Estimated by a model fitted to DFT

* θ-Al2O3, first-neighbour pair formed by Si on the Al sublattice and a single Ta atom replacing Al: ML-HSE06 (remark: shallow levels aren't counted) transition level above valence band (-1/-2) 6.56 eV
* 4H-SiC, nearest-neighbour configuration of the Cl-on-Si substitution and a single Zn atom replacing Si: surrogate HSE06 (remark: shallow levels aren't counted) E(-1/-2) − E_VBM 2.94 eV